Estimates for ideal, clean interfaces

ML-predicted r2SCAN+rVV10 predicts that a monoclinic TaAs2 (10-1)/C11b TaNi2 (001) junction has a work of separation of 2.9 J/m².

ML-predicted r2SCAN+rVV10 gives a tetragonal Cr5B3 (101)/monoclinic Pt3Si (10-1) junction a work of separation of 4.4 J/m².